Properties predicted by machine learning for materials that may not exist (not calculations).

When amorphous SiO2/HfO2 with an oxide layer of 75% W and 25% Ag is calculated with ML-r²SCAN (remark: a learned potential made the glass; this method failed a lab check; the HfO2 is largely crystalline), the threshold shift is -0.519 V.
We ran ML-r²SCAN on a-SiO2/a-HfO2 (oxide layer: 75% W + 25% Rb) (remark: a learned potential made the glass; this method failed a lab check; the HfO2 is largely crystalline) and found that its threshold shift is -0.877 V.